Estimates, from a fitted model

For each compound: ML-estimated band gap [eV]; ML-estimated atomic volume Ω [Å³]; ML-estimated formation enthalpy [eV/atom]
Ba₂As₀.₁₆P₁.₈₄O₇ 6.43, 15.87, -3.08
magnesium bismuth sulfide MgBi₂S₆ (No. 136) 1.09, 23.0, -0.54
CsTaS₂O₇ 4.42, 16.54, -2.06
TiMn₂Be₂GeSe₁₀ 1.06, 23.1, -0.76
LiLa₂C₂I₉ 2.50, 36.4, -0.91
MgS0.1O0.9 6.42, 10.28, -2.96
silver potassium gadolinium oxide Ag₀.₆K₀.₄GdO₂ 3.62, 16.72, -2.66
Cs2AgBi0.62Sb0.38Br6 2.15, 36.0, -1.24
Fe₂CoC₄N₄ (No. 14) 2.34, 13.51, 0.19
praseodymium bismuth ruthenium oxide Pr₁.₀₆Bi₀.₉₄Ru₂O₆.₉₄ 0.26, 12.52, -1.87
Na₃GdSi₂Hg₃S₁₀ 2.79, 23.4, -1.02
Ag0.3Li0.7AlTeSe 2.75, 25.9, -0.90
barium terbium manganese oxide Ba₅Tb₈Mn₄O₂₁ 2.67, 14.74, -3.27
Mg(FeO₃)₂ 0.64, 10.08, -1.57
CsGa(SnS₃)₂ 2.83, 27.2, -0.86
Cu₀.₀₂Ba₀.₉₈V₂SeO₈ 2.09, 14.32, -2.26
gold tin telluride AuSn₅Te₈ 0.39, 31.2, -0.22
LiSb₃(BiO₃)₄ 2.99, 15.05, -1.47
BaAl4SnH10 2.54, 13.26, -0.19
LiGa₃(ClO₂)₂ 5.11, 15.06, -2.11
RbMgP₂Se₈ 2.24, 28.4, -0.59
Sr₆TeS₅ (No. 12) 3.89, 28.8, -2.37
In4SnSe7 1.76, 28.2, -0.58
ZnFe₃Ag₂Mo₃S₁₂ 1.06, 19.67, -0.62